Rough figures, taken from calculations and perturbed at random.

The acceptor ionization energy (0/−1) that approximate HSE06 hybrid DFT assigns to Mg on C's site next to P on C's site in C (Fd-3m) is 3.88 eV.
System: CuAu(101) on ZnO(10−10) (wurtzite structure) (remark: this method failed a lab check: a work of adhesion's change between two substrates); functional: approximate r2SCAN+rVV10; interfacial work of separation: about 1.82 J m-2.
Within the approximate r2SCAN meta-GGA approximation, the lowest calculated energy vs. the NN pair (charge -2, separation 4.24 Å) for a substitutional lanthanum impurity at the hafnium site adjacent to a substitutional nitrogen impurity at the oxygen site in HfO₄Si (I4₁/amd) takes the value -0.35 eV.
Modelling N on O's site next to Sr on Zr's site in monoclinic ZrO2 (P21/c) with approximate PBE0, one finds that the E_bind (positive = bound) for N_{O}⁺⁴ + Sr_{Zr}⁻¹ → (N_{O}-Sr_{Zr})⁺³ is 2.4 eV.
The approximate r2SCAN meta-GGA result for the work of separation W_sep without relaxation of a film of AlRu on amorphous ZrO₂ (remark: a learned potential made the glass) is about 2.37 J m-2.
The value we adopt for the approximate r2SCAN meta-GGA energy of the highest-lying transition state in which the impurity atom moves of V_{Ti}-mediated Mg_{Ti} diffusion in O₂Ti (I4₁/amd, anatase, -6 charge state) (remark: The guest and the vacancy have formal charges of one sign, so they may repel, and be kept together only by the definition) is 2.0 eV.
For β-AlIn0.25Ga0.75O3/β-Al1.5Ga0.5O3 on β-AlIn0.25Ga0.75O3(010) (remark: this method failed a lab check: barrier for holes), the barrier height for holes going from β-AlIn₀.₂₅Ga₀.₇₅O₃ to β-Al₁.₅Ga₀.₅O₃ at the approximate dielectric-dependent hybrid + spin-orbit coupling level of theory is -0.08 eV.
The short answer is that the approximate r2SCAN+rVV10 with HSE06 band edges barrier height for holes going from WSe₂ to PtTe₂ for 1L-PtTe₂/1L-WSe₂ (remark: this method failed a lab check: barrier for holes) is about -0.69 eV.
With the approximate HSE06 hybrid DFT functional, the E_bind (positive = bound) for neutral defects for substitutional phosphorus adjacent to a fluorine interstitial in Ge-I works out to 1.7 eV.
In this work, the activation barrier for 3D migration (upper bound) for V_{O}-mediated Cl_{O} diffusion in Al₂O₃ (C2/m, θ-phase, +3 charge state) at the approximate r2SCAN meta-GGA level is about 3.71 eV.
With the approximate HSE06 hybrid DFT functional, the segregation energy from bulk GaSb for substitutional S on the Sb site at the InAs/GaSb(001) interface (1.33 x 10^14 cm^-2) works out to -0.36 eV.
For Se in place of P at the interface of In0.5Al0.5P on In0.5Ga0.5P(001) (0.78×10¹⁴ per cm²), the segregation energy from bulk In₀.₅Ga₀.₅P at the approximate r2SCAN meta-GGA level of theory is about 0.1 eV.
At the approximate HSE06 hybrid DFT level, the three-dimensional migration energy for hafnium diffusing interstitially in CdTe (F4̄3m, zinc-blende, +4 charge state) is 1.97 eV.
Density functional theory with approximate HSE06 hybrid DFT puts the (+2/+1) double donor level above the valence band for F on O's site next to Ti on Ga's site in beta-Ga2O3 (C2/m) at 2.83 eV.
The entry for C on O's site next to interstitial Ga in β-Ga2O3 (C2/m) (remark: C_O–Ga_i(+7) may not be converged) records the approximate HSE06 hybrid DFT E_bind (positive = bound) for C_{O}⁺⁴ + Gaᵢ⁺³ → (C_{O}-Gaᵢ)⁺⁷ as -2.47 eV.
The approximate HSE06 hybrid DFT result for the (+1/0) donor level above the valence band of a substitutional calcium impurity at the hafnium site adjacent to a substitutional lutetium impurity at the hafnium site in monoclinic HfO₂ (P2₁/c) (remark: the host may rearrange around Ca_Hf–Lu_Hf(+1); the host may rearrange around Ca_Hf–Lu_Hf(0)) is 0.45 eV.
